Machine-learning estimates, not calculations

formula & case & theory & neutral-state association energy [eV] \\
\hline
beta-Si3N4 & substitutional Zn on the Si site paired with I on the N sublattice at nearest-neighbour distance & ML-estimated HSE06 & 8.09 \\